ML-r2SCAN with HSE06 band edges gives an Al_{Hf} center in Sr7Hf(BO3)6 in R-3 (remark: further charges may be stable) a transition level above valence band (0/-1) of 1.6 eV.